amorphous Ge20Se65Te15
functional: ML-DFT-HSE06
remark: a learned potential made the glass
estimated Eg excluding tail states: 2.07 eV

amorphous Si71Ta17Al12 oxynitride with 20% N
functional: ML-DFT-HSE06
remark: a learned potential made the glass
estimated band gap including tail states: 3.75 eV

As0.19Te0.17Se0.33S0.31 glass
functional: ML-DFT-HSE06
remark: a learned potential made the glass
estimated Eg excluding tail states: 1.95 eV

Sb0.26Se0.74 glass
functional: ML-r2SCAN+D3
remark: a learned potential made the glass
estimated Eg excluding tail states: 0.97 eV

Si0.75Mg0.25O1.75 glass
functional: ML-DFT-HSE06
remark: a learned potential made the glass
estimated band gap including tail states: 5.59 eV

amorphous Hg18S28Si21Se33
functional: ML-r2SCAN+D3
remark: a learned potential made the glass
estimated Eg excluding tail states: 1.93 eV

aluminum oxynitride glass (N/(N+O) = 0.32)
functional: ML-DFT-HSE06
remark: a learned potential made the glass
estimated band gap including tail states: 3.87 eV

tantalum yttrium oxynitride glass (Y/(Ta+Y) = 0.27, N/(N+O) = 0.3)
functional: ML-DFT-HSE06
remark: a learned potential made the glass
estimated band gap including tail states: 3.49 eV

amorphous Si49Al47Ti4 oxynitride with 32% N
functional: ML-DFT-r2SCAN
remark: a learned potential made the glass
estimated band gap including tail states: 2.44 eV

Ge0.22Te0.13Se0.65 glass
functional: ML-DFT-HSE06
remark: a learned potential made the glass
estimated Eg excluding tail states: 2.12 eV

As0.44Te0.46S0.1 glass
functional: ML-r2SCAN+D3
remark: a learned potential made the glass
estimated Eg excluding tail states: 1.10 eV

non-crystalline Se42S33As20Sb5
functional: ML-r2SCAN+D3
remark: a learned potential made the glass
estimated Eg excluding tail states: 1.67 eV

Si0.59Al0.28Ti0.13O1.86 glass
functional: ML-DFT-HSE06
remark: a learned potential made the glass
estimated band gap including tail states: 4.51 eV

Ge0.22Si0.27As0.11Te0.28Se0.12 glass
functional: ML-DFT-HSE06
remark: a learned potential made the glass
estimated Eg excluding tail states: 1.61 eV

amorphous Si56Al40Mg4 oxide
functional: ML-DFT-HSE06
remark: a learned potential made the glass
estimated band gap including tail states: 5.73 eV

Mg0.1Te0.84S0.06 glass
functional: ML-r2SCAN+D3
remark: a learned potential made the glass
estimated Eg excluding tail states: 0.98 eV